Approximate values: calculated results with some random noise added.

The approximate r2SCAN value of the Eb (isolated defects minus complex) for C_O^{×} + F_i′ -> (C_O–F_i)′ for C on O's site next to interstitial F in monoclinic ZrO2 (P21/c) (remark: C_O–F_i(-1) can rearrange into a lower defect; the host may rearrange around C_O–F_i(-1); C_O–F_i can rearrange into a lower defect; F_i can rearrange into a lower defect) is about 0.9 eV.
The predicted Eb (isolated defects minus complex) for Fermi energy at the valence band edge for a Re–vacancy defect pair (Re_W–V_W) in 2H-Se2W (remark: the donor level of Re_W is probably too deep), using approximate HSE06, is about 0.27 eV.
Result for a Ga–N defect pair (Ga_Al–N_O) in α-Al2O3, approximate PBE0 level, Eb (isolated defects minus complex) for Ga_Al^{×} + N_O^{••} -> (Ga_Al–N_O)^{••}: about 0.48 eV.
In the approximate HSE06 description of interstitial O next to interstitial O in HfO2 (Pca21), the Eb (isolated defects minus complex) for O_i′′ + O_i^{×} -> (O_i–O_i)′′ is about 0.34 eV.
The value we adopt for the approximate HSE06 Eb (isolated defects minus complex) for Fermi energy at mid-gap of a F–Ga defect pair (F_C–Ga_Si) in 4H-CSi is about 1.26 eV.
Q: What is the approximate r2SCAN Eb (isolated defects minus complex) for C_S^{×} + V_S^{×} -> (C_S–V_S)^{×} for C on S's site next to a vacancy of S in 2H-MoS2 (P63/mmc)? A: 1.5 eV.
Within approximate HSE06, the Eb (isolated defects minus complex) for Fermi energy at the conduction band edge for a Mg–Cu defect pair (Mg_Al–Cu_i) in alpha-Al2O3 (R-3c) (remark: the host may rearrange around Mg_Al–Cu_i(-2); Mg_Al–Cu_i can rearrange into a lower defect; the host may rearrange around Cu_i(-1)) comes to about 0.08 eV.
Using approximate HSE06, we find that the Eb (isolated defects minus complex) for Fermi energy at the conduction band edge for a Si–Sr defect pair (Si_Hf–Sr_Hf) in ferroelectric orthorhombic HfO2 (remark: some electrons of Si_Hf–Sr_Hf(-4) may be the host's own) is about 0.0 eV.
For the Eb (isolated defects minus complex) for Ge_C^{×} + S_C^{×} -> (Ge_C–S_C)^{×} for a Ge–S defect pair (Ge_C–S_C) in cubic diamond (C), the approximate r2SCAN value is about -0.27 eV.
For Al on Zr's site next to Ti on Hf's site in HfZrO4 (Pc, an ordered alloy), the Eb (isolated defects minus complex) for Fermi energy at mid-gap at the approximate HSE06 level of theory is about 0.17 eV.
For W on Hf's site next to Zr on Hf's site in monoclinic HfO2 (P21/c) (remark: some electrons of W_Hf–Zr_Hf(-3) may be the host's own; some electrons of W_Hf(-3) may be the host's own), approximate HSE06 gives the Eb (isolated defects minus complex) for Fermi energy at the conduction band edge as about -0.09 eV.
Evaluating the Eb (isolated defects minus complex) for Ga_Ti′ + Ga_Ti′ -> (Ga_Ti–Ga_Ti)′′ for a Ga–Ga defect pair (Ga_Ti–Ga_Ti) in rutile (O2Ti) (remark: sensitive to the host's soft mode; Ga_Ti–Ga_Ti can rearrange into a lower defect) with approximate r2SCAN gives about 0.40 eV.
The approximate HSE06 number for the Eb (isolated defects minus complex) for Fermi energy at the conduction band edge of an Al–Ga defect pair (Al_Sn–Ga_Sn) in rutile O2Sn is about -0.70 eV.
Here the Eb (isolated defects minus complex) for Fermi energy at mid-gap for a Mg–Zn defect pair (Mg_Zn–Zn_Ga) in GaInO4Zn (P2/m, an ordered alloy) is given by approximate HSE06 as about 0.0 eV.
